Estimates, from a fitted model

ML-estimated Debye temperature [K]
ErLi3P2O8, 526
LuAg4As, 192
Ce0.8633Y0.0267Ru4P12, 575
B2CCo2Gd, 488
EuGa3.9Se0.1, 253
Ta0.96Zr0.04 (Im-3m, #229), 259
Cd2K2Se3O12, 275
W6Pd3K2Se7S9, 179